Calculated results with some random noise added

| Compound | System | Theory | Remark | Result |
|---|---|---|---|---|
| monoclinic HfO2 | nearest-neighbor pair of W at a Hf site and C at an O site | approximate HSE06 | the host may rearrange around C_O–W_Hf(+8); C_O–W_Hf(+8) may not be converged; the host may rearrange around C_O–W_Hf(+7); C_O–W_Hf(+7) may not be converged; C_O–W_Hf can rearrange into a lower defect | +8/+7 ionization level above the VBM 1.56 eV |
| 4H-SiC | complex of an As_Si substitution and a vacant Si site | approximate HSE06 | As_Si–v_Si(0) can rearrange into a lower defect; As_Si–v_Si can rearrange into a lower defect; v_Si can rearrange into a lower defect | stabilization energy of the pair in As_Si(+1) + v_Si(-1) → As_Si–v_Si(0) 0.57 eV |